Estimates, from a fitted model

Columns: ML-estimated energy gap [eV]; ML-estimated bulk modulus [GPa]; ML-estimated energy of formation [eV/atom]
cadmium zinc selenide Cd0.9Zn0.1Se = 1.8 54 -0.73
SrPdBr4O12 = 2.2 24 -0.46
Sr3Te3.75Se0.25O11 = 3.7 43 -2.0
yttrium scandium nitride Y0.7Sc0.3N = 1.5 190 -2.0
rubidium gadolinium zinc sulfide RbGdZnS3 = 3.6 35 -1.8
potassium palladium iodide K2PdI6 = 1.1 14 -0.8
Dy2SnS4.8Se0.2 = 1.6 79 -1.6
Y2Si1.98Ge0.02O7 = 7.1 150 -3.6